Estimates for ideal, clean interfaces

According to ML-r²SCAN+rVV10, Pm-3m CuAu3(100) on I4/mmm SrO2(001) (remark: this method failed a lab check: work of separation) has a W_sep of 0.77 J/m2.
At the ML-r²SCAN+rVV10 level, ZrNi3 (10-11) (P6_3/mmc)/ScNi2 (110) (Fd-3m) shows a W_sep of 4.51 J/m2.
According to ML-r²SCAN+rVV10, YbHg (110) (Pm-3m)/Y3TaO7 (100) (C222_1) (remark: this method failed a lab check: work of separation) has a W_sep of 1.66 J/m2.
At the ML-r²SCAN+rVV10 level, Ag2O (100) (Pn-3m)/GaN (10-10) (P6_3mc) shows a W_sep of 1.91 J/m2.
According to ML-r²SCAN+rVV10, P-3m1 Ag2F(10-10) on I4mm Pb2ZrTiO6(110) [perovskite (100)] (remark: this method failed a lab check: work of separation) has a W_sep of 1.47 J/m2.
According to ML-r²SCAN+rVV10, Sb2Te2Se (0001) (R-3m)/CdAs2 (100) (I4_122) has a W_sep of 0.4 J/m2.
According to ML-r²SCAN+rVV10, Fm-3m ScSb(100) on Im-3m Fe(111) has a W_sep of 2.23 J/m2.
At the ML-r²SCAN+rVV10 level, Sc5Si3 (10-10) (P6_3/mcm)/Bi2Al4O9 (010) (Pbam) (remark: this method failed a lab check: work of separation) shows a W_sep of 2.74 J/m2.
At the ML-r²SCAN+rVV10 level, Ga2O3 (100) (C2/m)/BaGeO3 (001) (P2_12_12_1) shows a W_sep of 1.09 J/m2.
According to ML-r²SCAN+rVV10, Mo (110) (Im-3m)/LaPb3 (110) (Pm-3m) has a W_sep of 2.36 J/m2.
According to ML-r²SCAN+rVV10, Ca2Ta2O7 (110) (Fd-3m)/Gd2Sn2O7 (110) (Fd-3m) has a W_sep of 1.38 J/m2.
According to ML-r²SCAN+rVV10, TlInSe2 (110) (I4/mcm)/FeF2 (110) (P4_2/mnm) has a W_sep of 0.8 J/m2.
At the ML-r²SCAN+rVV10 level, Al2O3 (0001) (R-3c)/ZnPtF6 (01-12) (R-3) shows a W_sep of 0.75 J/m2.
At the ML-r²SCAN+rVV10 level, TaTe4 (100) (P4/mcc)/AuSn (10-11) (P6_3/mmc) shows a W_sep of 0.76 J/m2.
At the ML-r²SCAN+rVV10 level, TiSi2 (021) (Cmcm)/BaMoO3 (110) (Pm-3m) shows a W_sep of 1.39 J/m2.
At the ML-r²SCAN+rVV10 level, Im-3m Mo(100) on R-3m KNdTe2(10-11) (remark: this method failed a lab check: work of separation) shows a W_sep of 1.22 J/m2.
According to ML-r²SCAN+rVV10, ErMg (110) (Pm-3m)/LaRh2 (110) (Fd-3m) has a W_sep of 3.18 J/m2.
At the ML-r²SCAN+rVV10 level, Im-3m Nb(110) on P6/mmm NbB2(0001) shows a W_sep of 6.19 J/m2.
According to ML-r²SCAN+rVV10, CoAl(110) on Mo5Si3(101) (W5Si3 structure) (remark: this method has passed no lab check, and failed one on pairs that react) has a W_sep of 3.99 J/m2.
At the ML-r²SCAN+rVV10 level, Ca (110) (Fm-3m)/KH (110) (Fm-3m) (remark: this method failed a lab check: work of separation) shows a W_sep of 0.77 J/m2.
According to ML-r²SCAN+rVV10, Au (111) (Fm-3m)/CaMoO4 (101) (I4_1/a) (remark: this method failed a lab check: work of separation) has a W_sep of 0.57 J/m2.
At the ML-r²SCAN+rVV10 level, TaN (10-10) (P-6m2)/V2B3 (111) (Cmcm) shows a W_sep of 2.45 J/m2.
At the ML-r²SCAN+rVV10 level, F-43m CdSe(110) on Fm-3m LiI(110) shows a W_sep of 0.59 J/m2.
According to ML-r²SCAN+rVV10, LaNi2 (111) (Fd-3m)/Ca4As2O (103) (I4/mmm) (remark: this method failed a lab check: work of separation) has a W_sep of 1.62 J/m2.